Approximate values: calculated results with some random noise added.

Here the binding energy (positive if they attract) (Mg_Hf(-2) + Sr_Hf(0) → Mg_Hf–Sr_Hf(-2)) for a strontium–magnesium defect pair (Sr<sub>Hf</sub>–Mg<sub>Hf</sub>) in ordered Hf<sub>0.5</sub>Zr<sub>0.5</sub>O<sub>2</sub> (Pc, no. 7, ordered alloy) (remark: the host may rearrange around Mg_Hf–Sr_Hf(-2)) is given by approximate r2SCAN as 0.4 eV.
Approximate HSE06 predicts the binding energy (positive if they attract) (Ca_Hf(-2) + Cu_i(+2) → Ca_Hf–Cu_i(0)) for a copper–calcium defect pair (Cu<sub>i</sub>–Ca<sub>Hf</sub>) in monoclinic HfO<sub>2</sub> to be 1.1 eV.
Our approximate PBE0 estimate of the binding energy (positive if they attract) (Ca_Al(-1) + Zn_Al(-1) → Ca_Al–Zn_Al(-2)) for a zinc–calcium defect pair (Zn<sub>Al</sub>–Ca<sub>Al</sub>) in wurtzite AlN (P6<sub>3</sub>mc, no. 186) is about -0.67 eV.
If approximate r2SCAN is used for an oxygen–zirconium defect pair (O<sub>i</sub>–Zr<sub>La</sub>) in hexagonal La<sub>2</sub>O<sub>3</sub> (P-3m1, no. 164) (remark: the host may rearrange around Zr_La–O_i(-3)), the resulting binding energy (positive if they attract) (Zr_La(-1) + O_i(-2) → Zr_La–O_i(-3)) is 0.76 eV.
The approximate HSE06 result for the binding energy (positive if they attract) (La_Hf(0) + Y_Hf(-1) → La_Hf–Y_Hf(-1)) of an yttrium–lanthanum defect pair (Y<sub>Hf</sub>–La<sub>Hf</sub>) in HfSiO<sub>4</sub> (I4<sub>1</sub>/amd, no. 141) is 0.01 eV.
For Al on Ti's site next to interstitial H in anatase TiO2 (I41/amd), the approximate r2SCAN binding energy (positive if they attract) (Al_Ti(-1) + H_i(+1) → Al_Ti–H_i(0)) is 0.30 eV.
Note that the approximate HSE06 binding energy (positive if they attract) (Y_Hf(-1) + Li_i(+1) → Y_Hf–Li_i(0)) for a lithium–yttrium defect pair (Li<sub>i</sub>–Y<sub>Hf</sub>) in monoclinic HfO<sub>2</sub> is about 0.37 eV.
System: Hf on Al's site next to Zr on Al's site in alpha-Al2O3 (R-3c); functional: approximate HSE06; binding energy (positive if they attract) (Hf_Al(-1) + Zr_Al(-1) → Hf_Al–Zr_Al(-2)): about 1.8 eV.
For a system consisting of a phosphorus–aluminum defect pair (P<sub>C</sub>–Al<sub>Si</sub>) in 4H-SiC, the approximate HSE06 binding energy (positive if they attract) (Al_Si(-1) + P_C(+1) → Al_Si–P_C(0)) is 0.4 eV.
According to approximate HSE06, the binding energy (positive if they attract) (Si_As(-1) + v_As(0) → Si_As–v_As(-1)) for a vacancy–silicon defect pair (V<sub>As</sub>–Si<sub>As</sub>) in zinc-blende BAs (remark: Si_As–v_As(-1) can rearrange into a lower defect; v_As(0) can rearrange into a lower defect) equals 0.08 eV.
Modelling a potassium–carbon defect pair (K<sub>i</sub>–C<sub>O</sub>) in alpha-quartz SiO<sub>2</sub> (remark: C_O–K_i(+3) may not be converged; the host may rearrange around C_O–K_i(+3)) with approximate r2SCAN, one finds that the binding energy (positive if they attract) (C_O(+2) + K_i(+1) → C_O–K_i(+3)) is -1.04 eV.
Q: What is the approximate r2SCAN binding energy (positive if they attract) (C_O(+2) + F_i(-1) → C_O–F_i(+1)) for a fluorine–carbon defect pair (F<sub>i</sub>–C<sub>O</sub>) in m-HfO<sub>2</sub> (remark: C_O–F_i(+1) can rearrange into a lower defect; C_O–F_i can rearrange into a lower defect; F_i can rearrange into a lower defect)? A: about 2.40 eV.
